These calculated values have been blurred a little, so none is exact

Crystal  Space group  System  Method  Remark  Result
bixbyite Y2O3  -  interstitial H next to interstitial H  approximate HSE06  -  association energy for H_i(-1) + H_i(-1) → H_i–H_i(-2) -0.05 eV
SiGe, ordered as zinc blende (the real alloy is random)  -  single Si vacancy with a single H interstitial as its nearest neighbour  approximate HSE06  -  pair binding energy for a Fermi level at mid-gap 1.85 eV
Hf0.5Zr0.5O2 in hafnia's polar orthorhombic form, with Hf and Zr in alternate (001) planes  -  first-neighbour pair formed by substitutional W on the Hf site and the Al_Hf substitutional defect  approximate HSE06  -  binding energy (positive if they attract) (between neutral defects) 2.82 eV
CdTe  -  N(i) in charge state +1, zinc-blende, unpaired electrons: 2  approximate HSE06  -  migration enthalpy (in all three dimensions) 1.01 eV
alpha-Al2O3  R-3c  substitutional Cl on the O sublattice next to Cl replacing an O atom  approximate HSE06  at or just beyond a band edge in HSE06  transition level above valence band (0/-1) 8.53 eV
GaSb-I  -  Ga_Sb substitution paired with a H_i interstitial  approximate HSE06  -  binding energy for Ga_Sb(-2) + H_i(+1) → Ga_Sb–H_i(-1) 1.23 eV
Ti  P63/mmc  Sn hopping via vacancies, hcp, on Ti's site, paired with a vacancy of Ti  approximate r2SCAN  -  activation energy for migration (within the (0 0 1) plane) 0.86 eV
silicon  -  nearest-neighbour configuration of the Al-on-Si substitution and an extra H atom between lattice sites  approximate HSE06  -  binding energy, neutral complex from neutral partners 2.21 eV
Au  -  W_Au with a neighbouring V_Au, fcc  approximate r2SCAN  -  activation energy for migration (in all three dimensions) 1.35 eV
β-Ga2O3  -  nearest-neighbor pair of interstitial hydrogen and chlorine on the oxygen site  approximate HSE06  -  binding energy (positive if they attract) (Fermi level at the conduction band's bottom) -0.37 eV
baddeleyite-type HfO2  -  Sr_Hf-Sr_Hf pair  approximate HSE06  the host may rearrange around Sr_Hf–Sr_Hf(+1); a lower state of Sr_Hf–Sr_Hf(+1) may be missing; the host may rearrange around Sr_Hf(+1); the host may rearrange around Sr_Hf(0)  binding energy associated with Sr_Hf(0) + Sr_Hf(+1) → Sr_Hf–Sr_Hf(+1) 1.85 eV
3C-SiC  -  -1 state of Cl atom at an interstitial site  approximate HSE06  At the lowest form or the saddle a carrier is only weakly bound, and spreads over much of the supercell  kinetic barrier to long-range diffusion (in all three dimensions) 1.36 eV